Estimates for ideal, clean interfaces

## hexagonal Co(101̄0) deposited on tetragonal AgAlTe₂(101)
surrogate r2SCAN+rVV10 results
remark: this method failed a lab check: work of separation
work per unit area to separate the interface into two free surfaces: 1.7 J/m^2

## interface between Al(111) and Mo-terminated Mo₃Si(001)
surrogate r2SCAN+rVV10 results
remark: this method has passed no lab check, and failed one on pairs that react
reversible work per unit area to separate the interface into two free surfaces: 3.39 J/m^2

## orthorhombic Ba₂ZnAs₂(110) deposited on rhombohedral KLaTe₂(0001)
surrogate r2SCAN+rVV10 results
work per unit area to separate the interface into two free surfaces: 0.63 J/m^2

## cubic Pd₃Sn(100) deposited on tetragonal TmOI(001)
surrogate r2SCAN+rVV10 results
remark: this method failed a lab check: work of separation
work per unit area to separate the interface into two free surfaces: 0.96 J/m^2

## cubic ScPd₃(100) deposited on tetragonal NbP(103)
surrogate r2SCAN+rVV10 results
work per unit area to separate the interface into two free surfaces: 3.1 J/m^2

## Fd-3m HfW2(111) on P6422 TaSi2(0001)
surrogate r2SCAN+rVV10 results
work per unit area to separate the interface into two free surfaces: 5.41 J/m^2

## tetragonal PaAs₂(001) deposited on orthorhombic Pd₃Te₂(110)
surrogate r2SCAN+rVV10 results
work per unit area to separate the interface into two free surfaces: 1.41 J/m^2

## tetragonal TaO₂(101) deposited on cubic Mg₂GeO₄(111)
surrogate r2SCAN+rVV10 results
remark: this method failed a lab check: work of separation
work per unit area to separate the interface into two free surfaces: 3.06 J/m^2

## Fm-3m Li2S(110) on R-3 CaSnO3(10-14)
surrogate r2SCAN+rVV10 results
work per unit area to separate the interface into two free surfaces: 1.37 J/m^2

## tetragonal CoGa₃(001) deposited on cubic HfPdSn(100)
surrogate r2SCAN+rVV10 results
remark: this method failed a lab check: work of separation
work per unit area to separate the interface into two free surfaces: 3.03 J/m^2

## Pm-3m LuPd(100) on P63/mmc Ti(10-11)
surrogate r2SCAN+rVV10 results
work per unit area to separate the interface into two free surfaces: 3.59 J/m^2

## orthorhombic ScGe₂(010) deposited on tetragonal CaZnF₄(001)
surrogate r2SCAN+rVV10 results
remark: this method failed a lab check: work of separation
work per unit area to separate the interface into two free surfaces: 1.39 J/m^2

## orthorhombic Ag₃AsS₄(010) deposited on tetragonal Ag₂BaGeS₄(110)
surrogate r2SCAN+rVV10 results
work per unit area to separate the interface into two free surfaces: 0.53 J/m^2

## I4/m Nb5Te4(110) on P42/mnm FeF2(101)
surrogate r2SCAN+rVV10 results
remark: this method failed a lab check: work of separation
work per unit area to separate the interface into two free surfaces: 1 J/m^2

## cubic Li₂Te(111) deposited on cubic Ge(100)
surrogate r2SCAN+rVV10 results
work per unit area to separate the interface into two free surfaces: 0.52 J/m^2

## cubic YH₂(111) deposited on trigonal PtSe₂(0001)
surrogate r2SCAN+rVV10 results
work per unit area to separate the interface into two free surfaces: 1.66 J/m^2

## cubic CuAu₃(100) deposited on cubic Na₂Se(110)
surrogate r2SCAN+rVV10 results
remark: this method failed a lab check: work of separation
work per unit area to separate the interface into two free surfaces: 1.01 J/m^2

## cubic TiN(100) deposited on cubic HfRu(111)
surrogate r2SCAN+rVV10 results
work per unit area to separate the interface into two free surfaces: 2.63 J/m^2

## cubic Nb₃Au(110) deposited on orthorhombic V₂C(110)
surrogate r2SCAN+rVV10 results
work per unit area to separate the interface into two free surfaces: 5.67 J/m^2

## hexagonal Pd₂Si(112̄1) deposited on hexagonal Zr(101̄1)
surrogate r2SCAN+rVV10 results
work per unit area to separate the interface into two free surfaces: 3.8 J/m^2

## Pm-3m VTc(100) on I4/mcm Fe2B(101)
surrogate r2SCAN+rVV10 results
work per unit area to separate the interface into two free surfaces: 4.92 J/m^2

## cubic K(110) deposited on trigonal CaMg₂N₂(101̄1)
surrogate r2SCAN+rVV10 results
remark: this method failed a lab check: work of separation
work per unit area to separate the interface into two free surfaces: 0.31 J/m^2

## cubic Ta(100) deposited on tetragonal KAlF₄(001)
surrogate r2SCAN+rVV10 results
remark: this method failed a lab check: work of separation
work per unit area to separate the interface into two free surfaces: 0.2 J/m^2

## cubic Nb₃Ge(100) deposited on hexagonal WC(112̄0)
surrogate r2SCAN+rVV10 results
work per unit area to separate the interface into two free surfaces: 5.44 J/m^2

## tetragonal OsAl₂(001) deposited on cubic LiBr(100)
surrogate r2SCAN+rVV10 results
work per unit area to separate the interface into two free surfaces: 0.33 J/m^2

## Cmcm BaCu4S3(010) on R-3m RbLuS2(0001)
surrogate r2SCAN+rVV10 results
work per unit area to separate the interface into two free surfaces: 0.86 J/m^2

## cubic MgPd(110) deposited on cubic Al(100)
surrogate r2SCAN+rVV10 results
work per unit area to separate the interface into two free surfaces: 2.51 J/m^2

## orthorhombic Na₂PtO₂(011) deposited on orthorhombic BaCO₃(001)
surrogate r2SCAN+rVV10 results
work per unit area to separate the interface into two free surfaces: 1.12 J/m^2

## cubic LaRu₂(100) deposited on cubic ScAs(100)
surrogate r2SCAN+rVV10 results
work per unit area to separate the interface into two free surfaces: 2.3 J/m^2

## tetragonal NbAs(103) deposited on cubic LaPd₃(100)
surrogate r2SCAN+rVV10 results
work per unit area to separate the interface into two free surfaces: 2.65 J/m^2

## interface between Pb(001) and Sc₂Si₂O₇(110)
surrogate r2SCAN+rVV10 results
remark: this method failed a lab check: a work of adhesion's change between two substrates
reversible work per unit area to separate the interface into two free surfaces: 0.34 J/m^2

## cubic LaSn₃(110) deposited on cubic ZrN(100)
surrogate r2SCAN+rVV10 results
work per unit area to separate the interface into two free surfaces: 1.45 J/m^2